Ni(001) on Pt2Si(100) (ThH2 structure) by ML-r2SCAN+rVV10 (remark: this method failed a lab check) -> ideal work of separation (W_sep) 3.85 J/m²
Al (001) on top of B2O3 (01−11) by ML-r2SCAN+rVV10 (remark: this method failed a lab check) -> ideal work of separation (W_sep) 0.19 J/m²
Sn(100) on Si2N2O(110) (sinoite structure) by ML-r2SCAN+rVV10 (remark: this method failed a lab check) -> ideal work of separation (W_sep) 1.05 J/m²
Re (0001) on top of ReB2 (11−20) by ML-r2SCAN+rVV10 (remark: this method failed a lab check) -> ideal work of separation (W_sep) 5.57 J/m²
CuPd (110) on top of Nb2O5 (111) by ML-r2SCAN+rVV10 (remark: this method failed a lab check) -> ideal work of separation (W_sep) 1.04 J/m²
AgMg (110) on top of SnO2 (101) by ML-r2SCAN+rVV10 (remark: this method failed a lab check) -> ideal work of separation (W_sep) 2.25 J/m²
La (111) on top of KBr (110) by ML-r2SCAN+rVV10 (remark: this method failed a lab check) -> ideal work of separation (W_sep) 0.49 J/m²
Al (111) on top of Ti-terminated PbTiO3 (100) by ML-r2SCAN+rVV10 (remark: this method failed a lab check) -> ideal work of separation (W_sep) 1.27 J/m²
Au (001) on top of NiGe (011) by ML-r2SCAN+rVV10 (remark: this method failed a lab check) -> ideal work of separation (W_sep) 2.20 J/m²
Rh (111) on top of MoC (10−10) by ML-r2SCAN+rVV10 (remark: this method failed a lab check) -> ideal work of separation (W_sep) 5.22 J/m²
Al3Sc (111) on top of Ta2O5 (110) by ML-r2SCAN+rVV10 (remark: this method failed a lab check) -> ideal work of separation (W_sep) 1.23 J/m²
Au (001) on top of V-terminated VB2 (0001) by ML-r2SCAN+rVV10 (remark: this method failed a lab check) -> ideal work of separation (W_sep) 4.15 J/m²
Ba(110) on V2C(111) (ζ-Fe2N structure) by ML-r2SCAN+rVV10 (remark: this method failed a lab check) -> ideal work of separation (W_sep) 1.85 J/m²
Sn (100) on top of Mo-terminated Mo3Si (001) by ML-r2SCAN+rVV10 (remark: this method failed a lab check) -> ideal work of separation (W_sep) 2.51 J/m²
Co (0001) on top of C-terminated Ti3AlC (111) by ML-r2SCAN+rVV10 (remark: this method failed a lab check) -> ideal work of separation (W_sep) 4.64 J/m²
Zn (0001) on top of NaF (001) by ML-r2SCAN+rVV10 (remark: this method failed a lab check) -> ideal work of separation (W_sep) 0.31 J/m²
Rh (111) on top of N-terminated ε-TaN-type TaN (11−21) by ML-r2SCAN+rVV10 (remark: this method failed a lab check) -> ideal work of separation (W_sep) 3.50 J/m²
Pt (111) on top of Mo5Si3 (101) by ML-r2SCAN+rVV10 (remark: this method failed a lab check) -> ideal work of separation (W_sep) 4.65 J/m²
TiAl (101) on top of ZnAl2O4 (001) by ML-r2SCAN+rVV10 (remark: this method failed a lab check) -> ideal work of separation (W_sep) 1.33 J/m²
Ru (0001) on top of Y2Si2O7 (110) by ML-r2SCAN+rVV10 (remark: this method failed a lab check) -> ideal work of separation (W_sep) 1.21 J/m²
TiAl(101) on Li-ended LiAlO2(101) (γ-LiAlO2 structure) by ML-r2SCAN+rVV10 (remark: this method failed a lab check) -> ideal work of separation (W_sep) 1.06 J/m²
Pt3Sn (111) on top of WSi2 (101) by ML-r2SCAN+rVV10 (remark: this method failed a lab check) -> ideal work of separation (W_sep) 3.44 J/m²
Au (001) on top of PtSi (011) by ML-r2SCAN+rVV10 (remark: this method failed a lab check) -> ideal work of separation (W_sep) 2.43 J/m²
Cu3Au (111) on top of NaF (110) by ML-r2SCAN+rVV10 (remark: this method failed a lab check) -> ideal work of separation (W_sep) 0.56 J/m²
CuZn (110) on top of WO3 (010) by ML-r2SCAN+rVV10 (remark: this method failed a lab check) -> ideal work of separation (W_sep) 0.67 J/m²
Al3Sc(111) on ZrO2(111) (baddeleyite structure) by ML-r2SCAN+rVV10 (remark: this method failed a lab check) -> ideal work of separation (W_sep) 1.16 J/m²
Sn(100) on SrO(001) (rock salt structure) by ML-r2SCAN+rVV10 (remark: this method failed a lab check) -> ideal work of separation (W_sep) 0.67 J/m²
Ir (111) on top of TiC (110) by ML-r2SCAN+rVV10 (remark: this method failed a lab check) -> ideal work of separation (W_sep) 5.30 J/m²
Pb (001) on top of Mo2N (100) by ML-r2SCAN+rVV10 (remark: this method failed a lab check) -> ideal work of separation (W_sep) 1.68 J/m²
Rh (001) on top of Si-terminated Mo3Si (110) by ML-r2SCAN+rVV10 (remark: this method failed a lab check) -> ideal work of separation (W_sep) 4.95 J/m²
Cr(110) on MoO3(100) (molybdite structure) by ML-r2SCAN+rVV10 (remark: this method failed a lab check) -> ideal work of separation (W_sep) 2.65 J/m²
Au(001) on YVO4(110) (zircon structure) by ML-r2SCAN+rVV10 (remark: this method failed a lab check) -> ideal work of separation (W_sep) 0.54 J/m²